Approximate values from a learned model for real and hypothetical materials (not first-principles results):

| Formula | Symmetry | System | Theory | Remark | Result |
|---|---|---|---|---|---|
| tetragonal BeGa₂SiN₄ | #82 | Hᵢ defect | an ML model of the study of a defect (r2SCAN, against HSE06's band edges, with one trapped carrier's self-interaction removed) | further charges may be stable | defect's formation energy in mid-gap, under the growth that favours it 2.04 eV |
| K2Au2SnS4 | P-1 | F on S's site, in the growth that favours it most | ML-r2SCAN+rVV10 with HSE06 band edges | further charges may be stable | formation energy with Fermi level in mid gap 1.60 eV |
| hexagonal La₃CuSnSe₇ | #173 | Sn_La defect, in the growth that favours it most | ML-r2SCAN+rVV10 with HSE06 band edges | further charges may be stable | formation energy with Fermi level in mid gap 0.46 eV |
| orthorhombic Ni₃V₂S₈ | #55 | v_S defect, in the growth that favours it most | ML-r2SCAN+rVV10 with HSE06 band edges | further charges may be stable | formation energy with Fermi level in mid gap 1.24 eV |
| hexagonal tungsten diselenide | #194 | O_Se defect, in the growth that favours it most | ML-r2SCAN+rVV10 with HSE06 band edges | further charges may be stable | formation energy with Fermi level in mid gap 0.64 eV |
| monoclinic calcium magnesium metasilicate | #15 | Al_Mg defect, in the growth that favours it most | ML-r2SCAN with HSE06 band edges | further charges may be stable | formation energy with Fermi level in mid gap -0.52 eV |
| tetragonal LaDyO₂Cl₂ | #99 | V_Cl defect, in the growth that favours it most | ML-r2SCAN with HSE06 band edges | further charges may be stable | formation energy with Fermi level in mid gap -1.02 eV |
| AgAu2TaTe4 | P-42m | interstitial H | an ML model of the study of a defect (r2SCAN+rVV10, against HSE06's band edges) | further charges may be stable | defect's formation energy in mid-gap, under the growth that favours it 1.44 eV |
| orthorhombic Sn₂Ge₉Si₄ | #20 | V_Ge defect, in the growth that favours it most | ML-r2SCAN with HSE06 band edges | further charges may be stable | formation energy with Fermi level in mid gap 2.19 eV |
| triclinic SrY₂Ti₃O₁₀ | #2 | Y_Sr defect, in the growth that favours it most | ML-r2SCAN with HSE06 band edges | further charges may be stable | formation energy with Fermi level in mid gap -1.63 eV |
| orthorhombic MgZnSe₂ | #31 | Al_Mg defect, in the growth that favours it most | ML-r2SCAN+rVV10 with HSE06 band edges | further charges may be stable | formation energy with Fermi level in mid gap -0.37 eV |
| monoclinic Cu₂In₂Te₃S | #5 | Mg_Cu defect, in the growth that favours it most | ML-r2SCAN+rVV10 with HSE06 band edges | further charges may be stable | formation energy with Fermi level in mid gap 0.85 eV |